formula & symmetry & case & theory & enthalpy of dissolution of the solute from its elemental form [eV] \\
\hline
Sn & I41/amd & dilute Si solute & ML-r²SCAN & 0.9 \\